Estimates, from a fitted model

Columns: ML-estimated Debye temperature Θ_D [K]; ML-estimated highest phonon frequency [cm-1]; ML-estimated thermal conductivity [W/mK]
Co0.688Mn0.172O 482 610 4.63
Ru3La 201 260 9.5
LaIn0.3Sn1.7 210 180 9.0
NiCa2SeO6 492 790 2.75
BaCo4P12 572 480 8.3
TlP 201 300 7.1
Ni2.64Ge0.2Sn0.8Te2 226 270 13.0
ZnH2Br2O7 279 1700 1.11